Estimates, from a fitted model

# ML-estimated bandgap [eV]; ML-estimated melting point T_m [K]; ML-estimated formation enthalpy [eV atom⁻¹]; ML-estimated total thermal conductivity [W/m·K]
In2SrS3.53Se0.47 is 2.7, 1331, -1.26, 1.06
C10Br9 is 3.3, 562, 0.12, 2.73
Mg0.9Ca0.1O is 7.3, 2500, -3.11, 10.7
AgBiSe1.7S0.3 is 0.51, 996, -0.27, 0.364
K3Fe2AgSb2O8 is 2.0, 1242, -1.62, 1.84
Li3SbSe3 is 2.0, 888, -0.99, 0.92
Sr2CuSbNCl8 is 2.6, 652, -1.60, 0.53
Cs3Lu0.91Sb1.09Br9 is 2.8, 995, -1.65, 0.257
BaLa2W5O14 is 1.0, 1937, -2.64, 2.99
K6PbS4 is 2.3, 1052, -1.17, 1.03
K2Ba2CoS6 is 1.5, 1134, -1.45, 0.94
LaScAl2Ag2S7 is 2.4, 1376, -1.47, 0.71
PdBr4 is 1.1, 423, -0.26, 1.69
K2Nb2Cl6 is 1.4, 939, -1.71, 1.28
Y2Mo2CN2O8 is 3.1, 1459, -2.27, 3.20
KScSe2 is 2.4, 1592, -1.84, 2.75